Machine-learning estimates for real and hypothetical materials

ML-DFT-r2SCAN gives Y3Mg3PtBr2 (P-62m) a reflectivity at 450 nm of 44.9 %.
ML-DFT-r2SCAN predicts that Y4GeC2S (P-6m2) has a reflectivity at 450 nm of 32.6 %.